Properties predicted by machine learning for possibly hypothetical materials (not first-principles results).

When K10Sb4O3 (I4/mmm, no. 139) is calculated with ML-r2SCAN+rVV10, the interband ε2 (1.25 eV) is 1.17.

We ran ML-r²SCAN on Sc2Si2O7 (Fd-3m) and found that its hole polaron mass is 4.5 m_e.

We ran ML-r²SCAN on barium zinc fluoride (Cmc2_1, no. 36) and found that its largest shear d is 22.5 pC/N.

We ran ML-HSE06 on potassium yttrium borohydride (Pc, no. 7) and found that its electronic polarisability is 17.5 Å³ per formula unit.